Estimates for ideal, clean interfaces

compound & functional & ideal work of separation (W_sep) [J/m²] \\
\hline
tetragonal TiAl3(101)/cubic TiIr3(100) interface & ML-predicted r²SCAN+rVV10 & 5.26 \\